amorphous SiO$_{2}$/HfO$_{2}$ interface modified by an oxide layer of 75 at.% Be and 25 at.% Cs on a cation basis
functional: ML-r2SCAN
remark: a learned potential made the glass; this method failed a lab check; the HfO2 is largely crystalline
threshold shift: -0.55 V

Ca2CdGe2O7 [P-421m]
functional: ML-r2SCAN
hole mass: 4 m_e

ZnTiO3 [R-3], Cl on O's site
functional: ML-r²SCAN with HSE06 band edges
remark: further charges may be stable
transition level above valence band (+1/0): 3.9 eV

HfCr$_{2}$O$_{8}$ [C2/c]
functional: ML-r2SCAN
mean linear thermal expansion at 300 K: 8 ppm/K

V$_{2}$GaFeGe [C2/m], neutral $\mathrm{Va_{Fe}}$, under iron-rich conditions
functional: ML-r2SCAN
defect formation energy: 0.9 eV

Ir (111)/C (110) (diamond type)
functional: ML-r²SCAN+rVV10 with HSE06 band edges
electron barrier: 4.1 eV

amorphous Zr48La23Au18Cu11
functional: ML-r2SCAN
remark: a learned potential made the glass; the modulus is about 15% above a fully relaxed glass's
Young's modulus: 50 GPa

BaGa$_{2}$GeTe$_{5}$ [P2$_{1}$]
functional: ML-GW (G₀W₀@r²SCAN)
estimated band gap: 1.7 eV

Sc$_{9}$Ti$_{6}$V$_{12}$H$_{8}$C$_{16}$ [P4/nmm]
functional: ML-r2SCAN
plasma frequency: 2.2 eV

Bi (0001)/La-terminated X1 oxyorthosilicate-type La$_{2}$SiO$_{5}$ (010)
functional: ML-r²SCAN+rVV10
remark: this method failed a lab check
work of separation: 0.4 J/m²

Ni$_{9}$Al$_{2}$Te [P4$_{2}$/nnm]
functional: ML-r2SCAN
shear modulus: 92 GPa

SrCa$_{3}$Si$_{2}$O$_{8}$ [Pnma], neutral $\mathrm{v_{Si}}$, under silicon-rich conditions
functional: ML-r2SCAN
defect formation energy: 13.0 eV